ML estimates for known or invented materials (not first-principles results).

amorphous Ca6Nb88Se6 by ML-r²SCAN+rVV10 (remark: a learned potential made the glass) => gravimetric density 7.50 g/cm3
a-Si–Al–O–N (26.1 at.% Si, 14.7 at.% Al, 29.6 at.% O and 29.6 at.% N) by ML-r²SCAN+rVV10 (remark: a learned potential made the glass) => gravimetric density 2.91 g/cm3